B<sub>2</sub>C<sub>4</sub>U<sub>3</sub> (312) surface (P4/mmm, #123) by ML-r2SCAN meta-GGA -> workfunction 2.82 eV
CdLi<sub>2</sub>S<sub>2</sub>SiTe<sub>2</sub> (C2, #5) by ML-r2SCANh -> predicted VBM–CBM gap 2.90 eV
Zn<sub>x</sub>Cd<sub>1−x</sub>S (x = 0.5625)/Si<sub>1−x</sub>Ge<sub>x</sub> (x = 0.625) heterostructure on Ge(110) by ML-HSE06+SOC (remark: this method failed a lab check) -> valence band offset of Zn<sub>0.5625</sub>Cd<sub>0.4375</sub>S with respect to Si<sub>0.375</sub>Ge<sub>0.625</sub> -1.83 eV
Mo(110)/Sc-ended ScB<sub>2</sub>(0001) by ML-r2SCAN+rVV10 (remark: this method failed a lab check) -> interface separation energy 3.88 J/m2
Fe<sub>2</sub>H<sub>12</sub>Li<sub>2</sub>LuY (P-4m2, #115) by ML-r2SCAN meta-GGA -> bulk modulus B<sub>0</sub> 80 GPa
ZnInVF6 (P3m1) by ML-r2SCAN+U -> m<sub>h</sub>* 4.9 m0
orthorhombic perovskite yttrium orthoscandate, Mg at the Y position, at the defect's most favorable μ limit by ML-r2SCAN with HSE06 band edges (remark: further charges may be stable) -> defect formation enthalpy with the Fermi energy at midgap -0.21 eV
Fe<sub>3</sub>MnO<sub>8</sub> (10-10) surface (P6<sub>3</sub>mc, #186) by ML-r2SCAN meta-GGA -> fluorine adsorption energy calculated with the r²SCAN functional 1.01 eV
non-crystalline Zn<sub>0.75</sub>P<sub>0.19</sub>Sn<sub>0.06</sub>O<sub>1.345</sub> by ML-r2SCAN meta-GGA (remark: a learned potential made the glass) -> static dielectric constant 10.9
Nb(110)/CoSi<sub>2</sub>(110) by ML-r2SCAN+rVV10 (remark: this method failed a lab check) -> interface separation energy 4.49 J/m2
tetragonal Cu<sub>2</sub>CdSnS<sub>4</sub>(001) on top of cubic MgAl<sub>2</sub>O<sub>4</sub>(110) by ML-r2SCAN+rVV10 with HSE06 band edges -> valence band offset of Cu<sub>2</sub>CdSnS<sub>4</sub> with respect to MgAl<sub>2</sub>O<sub>4</sub> 2.71 eV
Ba<sub>5</sub>Cu<sub>4</sub>La<sub>2</sub>O<sub>18</sub>W<sub>2</sub> (C2/m, #12) by ML-r2SCAN+U+rVV10 -> direction-averaged hole mass 1.77 m0
Fm-3m MnS(100) on C2/c Nb2O5(100) by ML-r2SCAN+rVV10 (remark: this method failed a lab check) -> work of separation per unit area 0.96 J/m2
Ga<sub>3</sub>Nb<sub>5</sub>RuSr<sub>2</sub>V<sub>2</sub> (P-1, #2) by ML-r2SCAN meta-GGA -> intraband plasma frequency 2.24 eV
non-crystalline SiYAlO<sub>x</sub>N<sub>y</sub> (Si:Y:Al = 67:21:12, O:N = 94:6) by an ML model of a learned potential -> mass density ρ<sub>m</sub> 2.97 g cm⁻³
Ag2SiS3 (P21/c), Ag migration by the vacancy mechanism, charge: 1, path: the easiest by ML-HSE06 on a learned potential's paths -> migration energy 0.18 eV